# Predictions of a model fitted to DFT for real and hypothetical materials

Within ML-r2SCAN, Zn3B2P4SeS12 (space group R3) is found to have a vibrational contribution to the free energy at 1000 K of -289 meV atom⁻¹.

BiAuSc2O6 (space group Ibca) was studied in ML-r2SCAN, where its vibrational contribution to the free energy at 1000 K equals -245 meV atom⁻¹.

Within ML-r2SCAN+rVV10, Y2Te3 (space group Fddd) is found to have a vibrational contribution to the free energy at 1000 K of -496 meV atom⁻¹.

Within ML-r2SCAN, HfSc2NbNi8 (space group P1) is found to have a vibrational contribution to the free energy at 1000 K of -365 meV atom⁻¹.

ordered AlSb0.5P0.5 (space group I-42d) was studied in ML-r2SCAN+rVV10, where its vibrational contribution to the free energy at 1000 K equals -306 meV atom⁻¹.

Within ML-r2SCAN, Mg3SiO (space group Pnma) is found to have a vibrational contribution to the free energy at 1000 K of -261 meV atom⁻¹.

Within ML-r2SCAN, ScAl7O12 (space group R-3) is found to have a vibrational contribution to the free energy at 1000 K of -108 meV atom⁻¹.

Within ML-r2SCAN, Ba2Ta2O7 (space group Cmc21) is found to have a vibrational contribution to the free energy at 1000 K of -265 meV atom⁻¹.

K2Ga2Sb2O7 (space group P-3m1) was studied in ML-r2SCAN, where its vibrational contribution to the free energy at 1000 K equals -300 meV atom⁻¹.

HfGeP (space group P3m1) was studied in ML-r2SCAN, where its vibrational contribution to the free energy at 1000 K equals -365 meV atom⁻¹.

ordered CaSn0.5Si0.5O2I (space group P-1) was studied in ML-r2SCAN+U, where its vibrational contribution to the free energy at 1000 K equals -318 meV atom⁻¹.

Within ML-r2SCAN+rVV10, SiP2O6F2 (space group P-3) is found to have a vibrational contribution to the free energy at 1000 K of -114 meV atom⁻¹.

Within ML-r2SCAN, Zn2B2O7 (space group Imma) is found to have a vibrational contribution to the free energy at 1000 K of -155 meV atom⁻¹.

Within ML-r2SCAN, Li6Ag9H5O10 (space group P21) is found to have a vibrational contribution to the free energy at 1000 K of -216 meV atom⁻¹.

Li2HgGe3Se2S6 (space group I-42m) was studied in ML-r2SCAN, where its vibrational contribution to the free energy at 1000 K equals -364 meV atom⁻¹.

Ag2HgGeS4 (space group I-42m) was studied in ML-r2SCAN, where its vibrational contribution to the free energy at 1000 K equals -450 meV atom⁻¹.